# Approximate values from a learned model (not calculations)

We ran ML-r²SCAN on amorphous W0.57Fe0.31N0.12 (remark: a learned potential made the glass) and found that its formation energy is 0.27 eV/atom.
When amorphous Zr52Bi48 oxide is calculated with ML-r²SCAN+rVV10 (remark: a learned potential made the glass), the formation energy is -2.62 eV/atom.
When amorphous Ni0.53Zn0.35Pb0.12 is calculated with ML-r²SCAN (remark: a learned potential made the glass), the formation energy is -0.02 eV/atom.
When amorphous As0.44Te0.29Se0.27 is calculated with ML-r²SCAN+rVV10 (remark: a learned potential made the glass), the formation energy is 0.05 eV/atom.
We ran ML-r²SCAN+rVV10 on amorphous tantalum tungsten oxynitride (Ta0.95W0.05O0.419N1.404) (remark: a learned potential made the glass) and found that its formation energy is -1.65 eV/atom.
We ran ML-r²SCAN+rVV10 on amorphous Hf0.47Te0.32La0.21O1.9 (remark: a learned potential made the glass) and found that its formation energy is -2.87 eV/atom.
We ran ML-r²SCAN on amorphous Ti0.5Ni0.37Zr0.13 (remark: a learned potential made the glass) and found that its formation energy is -0.19 eV/atom.
When amorphous B0.87Sr0.09Ge0.04Ox is calculated with ML-r²SCAN+rVV10 (remark: a learned potential made the glass), the formation energy is -2.59 eV/atom.
When amorphous In0.46Ga0.36Zr0.18O1.59 is calculated with ML-r²SCAN+rVV10 (remark: a learned potential made the glass), the formation energy is -2.23 eV/atom.
We ran ML-r²SCAN+rVV10 on amorphous Te0.8K0.2Ox (remark: a learned potential made the glass) and found that its formation energy is -1.23 eV/atom.
When amorphous Sn0.51Zn0.27Ge0.22O1.73 is calculated with ML-r²SCAN+rVV10 (remark: a learned potential made the glass), the formation energy is -1.70 eV/atom.
We ran ML-r²SCAN+rVV10 on amorphous aluminum titanium oxynitride (Al0.52Ti0.48O0.614N0.751) (remark: a learned potential made the glass) and found that its formation energy is -2.24 eV/atom.
We ran ML-r²SCAN+rVV10 on amorphous Ta0.51N0.25H0.15La0.09 (1.953 g/cm3) (remark: a learned potential made the glass) and found that its formation energy is -0.65 eV/atom.
When amorphous silicon calcium titanium oxynitride (Si0.54Ca0.33Ti0.13O1.342N0.219) is calculated with ML-r²SCAN+rVV10 (remark: a learned potential made the glass), the formation energy is -2.90 eV/atom.
When amorphous Ta0.65Si0.23Sr0.12O2.21 is calculated with ML-r²SCAN+rVV10 (remark: a learned potential made the glass), the formation energy is -3.07 eV/atom.
When amorphous Ge10Sb10Se58Te22 is calculated with ML-r²SCAN+rVV10 (remark: a learned potential made the glass), the formation energy is -0.06 eV/atom.
When amorphous Co0.62B0.32Zr0.06 is calculated with ML-r²SCAN (remark: a learned potential made the glass), the formation energy is -0.10 eV/atom.
When amorphous Y12S38Te50 is calculated with ML-r²SCAN+rVV10 (remark: a learned potential made the glass), the formation energy is -0.27 eV/atom.
When amorphous Fe0.65Co0.18Nb0.13Sc0.04 is calculated with ML-r²SCAN (remark: a learned potential made the glass), the formation energy is 0.09 eV/atom.
We ran ML-r²SCAN+rVV10 on amorphous C0.73N0.27 (2.656 g/cm3) (remark: a learned potential made the glass) and found that its formation energy is 0.17 eV/atom.
We ran ML-r²SCAN+rVV10 on amorphous Se0.43Ge0.24Te0.22Sb0.11 (remark: a learned potential made the glass) and found that its formation energy is -0.11 eV/atom.
We ran ML-r²SCAN+rVV10 on amorphous Te0.48Ge0.35In0.14Sb0.03 (remark: a learned potential made the glass) and found that its formation energy is -0.03 eV/atom.
We ran ML-r²SCAN+rVV10 on amorphous tin indium gallium oxide (In/(Sn+In+Ga) = 0.34, Ga/(Sn+In+Ga) = 0.17) (remark: a learned potential made the glass) and found that its formation energy is -1.80 eV/atom.
When amorphous Sc0.7La0.3Ox is calculated with ML-r²SCAN+rVV10 (remark: a learned potential made the glass), the formation energy is -3.77 eV/atom.